Estimates for ideal, clean interfaces

{"compound": "Cmcm ZrSi2(010) on a P4/mbm Nb3Si2(110) substrate", "method": "surrogate r2SCAN+rVV10", "work of separation [J/m²]": 4.2}
{"compound": "Fm-3m DyH2(111) on Fm-3m Ir(100)", "method": "surrogate r2SCAN+rVV10", "work of separation [J/m²]": 3.8}
{"compound": "Fm-3m Pb(100) on a Fd-3m Ge(110) substrate", "method": "surrogate r2SCAN+rVV10", "remark": "this method failed a lab check: work of separation", "work of separation [J/m²]": 1.2}
{"compound": "I4/mcm Ta2Ni(110) on an Im-3m Ta(110) substrate", "method": "surrogate r2SCAN+rVV10", "work of separation [J/m²]": 5.1}
{"compound": "P6_3/mmc Zn(0001) on a P-3m1 SiTe2(01-11) substrate", "method": "surrogate r2SCAN+rVV10", "work of separation [J/m²]": 0.5}
{"compound": "Pm-3m TbZn(110) on a Fm-3m Pb(100) substrate", "method": "surrogate r2SCAN+rVV10", "work of separation [J/m²]": 1.6}
{"compound": "Im-3m K(100) on a P6_3/mmc RhTe(10-10) substrate", "method": "surrogate r2SCAN+rVV10", "work of separation [J/m²]": 1.1}
{"compound": "F-43m ZnTe(110) on a Pnma LaGaO3(100) substrate", "method": "surrogate r2SCAN+rVV10", "work of separation [J/m²]": 0.7}
{"compound": "Im-3m W(111) on a Pm-3m MgAu(110) substrate", "method": "surrogate r2SCAN+rVV10", "work of separation [J/m²]": 2.9}
{"compound": "I4/mmm VNi3(001) on an I4/mmm Sr2ZnN2(001) substrate", "method": "surrogate r2SCAN+rVV10", "remark": "this method failed a lab check: work of separation", "work of separation [J/m²]": 1.6}
{"compound": "Fm-3m Na2S(110) on I-42d AgInS2(110)", "method": "surrogate r2SCAN+rVV10", "work of separation [J/m²]": 0.7}
{"compound": "Fm-3m Ag(111) on a C2/c BiO2(111) substrate", "method": "surrogate r2SCAN+rVV10", "remark": "this method failed a lab check: work of separation", "work of separation [J/m²]": 1.8}
{"compound": "P2_1/c MoO2(10-1) on a P2_1/c Sr2B2O5(101) substrate", "method": "surrogate r2SCAN+rVV10", "remark": "this method failed a lab check: work of separation", "work of separation [J/m²]": 0.7}
{"compound": "CuPd(110) coating on VSi2(11−21)", "method": "surrogate r2SCAN+rVV10", "remark": "this method has passed no lab check, and failed one on pairs that react", "work of separation [J/m²]": 3.5}
{"compound": "I-43d Cu15Si4(100) on a Pm-3m ThRh3(100) substrate", "method": "surrogate r2SCAN+rVV10", "work of separation [J/m²]": 4.3}
{"compound": "P6_3/mmc Ti2InN(0001) on a P4/mmm FePd(001) substrate", "method": "surrogate r2SCAN+rVV10", "work of separation [J/m²]": 4.6}